Machine-learning estimates, not calculations

At the ML-estimated r2SCAN level, Sc substituting C and migrating via a C vacancy [+3] in SiC (space group F-43m) (3C) shows a rate-limiting migration barrier of 5.01 eV.